Machine-learning estimates, not calculations

film of cubic YSb(100) on hexagonal Ti2InN(0001) by ML-r2SCAN+rVV10 → interfacial work of separation 2.49 J m-2
film of rhombohedral LaCuO3(01-12) on cubic CoGa(110) by ML-r2SCAN+rVV10 → interfacial work of separation 3.24 J m-2
film of cubic YAg(110) on cubic TiN(100) by ML-r2SCAN+rVV10 → interfacial work of separation 1.8 J m-2
film of orthorhombic Hf3AlN(001) on cubic NbIr3(111) by ML-r2SCAN+rVV10 → interfacial work of separation 4.54 J m-2